ML estimates for materials that may not exist:

1. ScAl3 (111) [Pm-3m]/HfN (100) [Fm-3m]: ML-r2SCAN+rVV10 (remark: this method failed a lab check) work of separation 2.00 J/m²